Estimated by a model fitted to DFT

1. 4H-SiC, nearest-neighbor pair of F at a Si site and C at a Si site: ML-HSE06 (remark: shallow levels aren't counted) +3/+2 level, VBM-referenced 0.31 eV
2. silicon, P_Si substitutional defect and one Cu atom in place of a host Si atom on neighbouring sites: estimated HSE06 binding energy (positive if they attract) (Fermi level at mid-gap) 1.06 eV
3. wurtzite AlN in P63mc, Zr occupying one Al site in the first coordination shell of As occupying one N site: ML-estimated HSE06 (remark: shallow levels aren't counted) position of the +3/+2 level above the VBM 0.32 eV
4. wurtzite GaN in P63mc, Te on N's site next to interstitial vanadium (V, which isn't a vacancy): surrogate hybrid DFT (HSE06) binding energy Eb (neutral defects, isolated defects minus complex) 0.47 eV
5. rhombohedral LiTaO3, In(i) carrying total charge +3: surrogate r2SCAN long-range migration barrier 2.47 eV
6. zinc-blende GaSb, Al at a site normally held by Ga as a nearest neighbour of substitutional Mo on the Ga site: ML-HSE06 binding energy (positive if they attract) (Al_Ga(0) + Mo_Ga(+1) → Al_Ga–Mo_Ga(+1)) 0.01 eV
7. α-Al2O3 in R-3c, one C atom in place of a host O atom in the first coordination shell of the Al vacancy: ML-predicted HSE06 binding energy (positive if they attract) (C_O(+3) + v_Al(-2) → C_O–v_Al(+1)) 6.03 eV
8. InGaZnO4 in P2/m, Mg on Zn's site next to interstitial Mn, an ordered alloy: estimated HSE06 binding energy for all-neutral constituents 0.04 eV
9. rutile SnO2, aluminum atom occupying a tin site next to chlorine on the oxygen site: ML-estimated HSE06 binding energy (positive if they attract) (Al_Sn(0) + Cl_O(+1) → Al_Sn–Cl_O(+1)) 0.98 eV
10. rhombohedral LaAlO3, silver substituting for aluminum paired with an aluminum vacancy: ML-predicted HSE06 binding energy for all-neutral constituents 0.99 eV
11. hafnon, HfSiO4, Sr on the Si site paired with substitutional Zn on the Hf sublattice: ML-predicted HSE06 (remark: shallow levels aren't counted) transition level above valence band (0/-1) 1.32 eV
12. rutile TiO2, nearest-neighbor pair of a Ti interstitial and interstitial Ni: ML-HSE06 binding energy for Ni_i(0) + Ti_i(+3) → Ni_i–Ti_i(+3) 0.24 eV